Task: estimate the ML-HSE06 result for BiI2Cl (C2/m).
Answer: predicted band gap 2.9 eV

Q: What does ML-HSE06 give for MgCaCu2F8 (I-4, tetragonal)?
A: The predicted band gap is 5.2 eV.

Task: estimate the ML-HSE06 result for Ba2SrSO6 (I4/m, tetragonal).
Answer: predicted band gap 5.8 eV

Task: estimate the ML-HSE06 result for ZnVO3 (Cmcm).
Answer: predicted band gap 3.8 eV

Task: estimate the ML-HSE06 result for TiGeRuO6 (Pmn21).
Answer: predicted band gap 1.7 eV

Q: What does ML-HSE06 give for V3Ag12SbTe16 (C2)?
A: The predicted band gap is 0.5 eV.

Task: estimate the ML-HSE06 result for SrGa2Sb2O7 (R-3, rhombohedral).
Answer: predicted band gap 4.4 eV

Q: What does ML-HSE06 give for Sr4(ZrN2)N2 (Pnma, orthorhombic)?
A: The predicted band gap is 2.2 eV.

Task: estimate the ML-HSE06 result for SrGaSnH (P3m1, trigonal).
Answer: predicted band gap 0.8 eV

Task: estimate the ML-HSE06 result for C21H12 (R3c, rhombohedral).
Answer: predicted band gap 3.9 eV

Task: estimate the ML-HSE06 result for Sr3Mn2HfO9 (P-3m1).
Answer: predicted band gap 3.1 eV

Task: estimate the ML-HSE06 result for Mg2ThTe4 (P4/mmm, tetragonal).
Answer: predicted band gap 0.8 eV

Task: estimate the ML-HSE06 result for Ag5La5Sn2(SeO4)12 (P2/m, monoclinic).
Answer: predicted band gap 3.4 eV

Q: What does ML-HSE06 give for Na3Co(CN)6 (P21/c, monoclinic)?
A: The predicted band gap is 6.8 eV.

Q: What does ML-HSE06 give for Cd7Sb4Se4S9 (P3m1, trigonal)?
A: The predicted band gap is 1.6 eV.

Q: What does ML-HSE06 give for Na5Si5N14 (C2)?
A: The predicted band gap is 1.9 eV.